Estimates, from a fitted model

# ML-estimated volume modulus [GPa]
B₀.₆₇C₀.₃₅N₀.₆₅ 350
MoI (P4₂/ncm) 24.8
Ce₀.₄₇Nd₀.₅₃B₆ 178
ordered RbTe₂.₅S₀.₅ 16.6
CsMg₂Sb₄F₂₅ 19.0
Ba₄TbFe₂H₁₅ 43.4
ZrInNiC 142
Ir0.61Cr0.39O2 278
Ti₀.₉₆V₀.₀₄O₂ 207
Lu₂Se₃ 55
Fe2.5Ni0.5P 166
Si₀.₇₃Ge₀.₂₇ 90
Ni₀.₂₆₀₁Co₀.₀₂₈₉Fe₂.₇₀₈O₄ 192
IrSe 159
Au₀.₉₈Ru₀.₀₂ 175
La3Te2N4 80
LaOs₂As₂ 109
Pr₁.₂Tb₀.₈Ir₂O₇ (Fd3̄m) 188
Ti0.4Ta0.6B (Pnma) 265
DyAlSn3 62
CsYbAs₂H₂O₈ (P2₁/c) 45.5
Al6Se 69
Cr₂C 242
Zn₀.₇₄Cu₀.₀₀₁₈Fe₀.₁₇₈₂Mg₀.₀₈Al₁.₉₉O₄ 211
LuSbAu₂ 101
PdGdO₂ 135
LaYCd₁₀ (P6/mmm) 60
LuCu 84
Ga2Te2S 38.5
CrB2P4 130
Be₂Cd₃I₆O₂₀ 33.4
BaO₂Ge₂ 54